AgCdAsO4 (space group Fdd2) | ML-r2SCAN | bulk modulus: 89 GPa